Surrogate-model predictions

diamond cubic silicon in Fd$\bar{3}$m, Na$_{\mathrm{i}}$–Si$_{\mathrm{i}}$ complex by ML-estimated HSE06 (remark: shallow levels aren't counted) => (0/-1) defect level above the top of the valence band 0.93 eV
α-quartz germanium dioxide in P3$_{1}$21, Ti$_{\mathrm{Ge}}$–Ti$_{\mathrm{Ge}}$ complex by estimated HSE06 => binding energy (positive means attraction) for E$_{F}$ at the CBM 0.04 eV
Al$_{2}$O$_{3}$ (alumina) in R$\bar{3}$c, diffusion of the W$_{\mathrm{Al}}$-V$_{\mathrm{Al}}$ complex, corundum, neutral charge state by ML-predicted r²SCAN => migration barrier 2.93 eV
ordered Hf$_{0.5}$Zr$_{0.5}$O$_{2}$ in Pc, Si$_{\mathrm{Hf}}$–N$_{\mathrm{i}}$ complex, ordered alloy phase by surrogate HSE06 => binding energy (positive means attraction) for Si$_{\mathrm{Hf}}^{0}$ + N$_{\mathrm{i}}^{+3}$ -> (Si$_{\mathrm{Hf}}$-N$_{\mathrm{i}}$)$^{+3}$ 2.36 eV
w-aluminum nitride, As$_{\mathrm{N}}$–Si$_{\mathrm{Al}}$ complex by surrogate HSE06 => binding energy (positive means attraction) for As$_{\mathrm{N}}^{0}$ + Si$_{\mathrm{Al}}^{+1}$ -> (As$_{\mathrm{N}}$-Si$_{\mathrm{Al}}$)$^{+1}$ 0.35 eV
zinc-blende gallium arsenide in F$\bar{4}$3m, Li$_{\mathrm{Ga}}$–Mg$_{\mathrm{Ga}}$ complex by ML-predicted HSE06 (remark: shallow levels aren't counted) => (-1/-2) defect level above the top of the valence band 0.39 eV
zinc-blende Si$_{0.5}$Ge$_{0.5}$, Ga$_{\mathrm{Si}}$–Pd$_{\mathrm{Si}}$ complex, ordered alloy phase by ML-estimated HSE06 (remark: shallow levels aren't counted) => (0/-1) defect level below the bottom of the conduction band 0.73 eV
4H-SiC in P63mc, Te on C's site next to Zr on C's site by surrogate HSE06 => binding energy (positive means attraction) for Te$_{\mathrm{C}}^{+2}$ + Zr$_{\mathrm{C}}^{+1}$ -> (Te$_{\mathrm{C}}$-Zr$_{\mathrm{C}}$)$^{+3}$ -0.16 eV
h-boron nitride in P6$_{3}$/mmc, Zr$_{\mathrm{B}}$–Fe$_{\mathrm{i}}$ complex by ML-HSE06 => binding energy (positive means attraction) for neutral defects 1.66 eV
wurtzite gallium nitride, V$_{\mathrm{Ga}}$–N$_{\mathrm{i}}$ complex by ML-HSE06 => binding energy (positive means attraction) for neutral defects 4.8 eV
diamond-cubic germanium in Fd$\bar{3}$m, pair made of interstitial Li and interstitial vanadium by surrogate HSE06 => binding energy (positive means attraction) for Li$_{\mathrm{i}}^{+1}$ + vanadium$_{\mathrm{i}}^{+1}$ -> (Li$_{\mathrm{i}}$-vanadium$_{\mathrm{i}}$)$^{+2}$ 0.06 eV
cubic diamond (carbon), Ga$_{\mathrm{C}}$–Ni$_{\mathrm{i}}$ complex by ML-estimated HSE06 (remark: shallow levels aren't counted) => (+1/0) defect level above the top of the valence band 0.91 eV
baddeleyite-type hafnium oxide, Sn$_{\mathrm{Hf}}$–Cr$_{\mathrm{i}}$ complex by ML-estimated HSE06 => binding energy (positive means attraction) for Sn$_{\mathrm{Hf}}^{0}$ + Cr$_{\mathrm{i}}^{+4}$ -> (Sn$_{\mathrm{Hf}}$-Cr$_{\mathrm{i}}$)$^{+4}$ 0.27 eV
2H-molybdenum disulfide, Re$_{\mathrm{Mo}}$–Ta$_{\mathrm{Mo}}$ complex by ML-HSE06 (remark: shallow levels aren't counted) => (0/-1) defect level below the bottom of the conduction band 0.02 eV
zinc-blende cadmium telluride, V$_{\mathrm{Cd}}$–Li$_{\mathrm{i}}$ complex by ML-estimated HSE06 => binding energy (positive means attraction) for neutral defects 1.39 eV
zinc-blende gallium phosphide in F$\bar{4}$3m, I$_{\mathrm{P}}$–V$_{\mathrm{Ga}}$ complex by estimated HSE06 => binding energy (positive means attraction) for I$_{\mathrm{P}}^{+2}$ + V$_{\mathrm{Ga}}^{-3}$ -> (I$_{\mathrm{P}}$-V$_{\mathrm{Ga}}$)$^{-1}$ 3.15 eV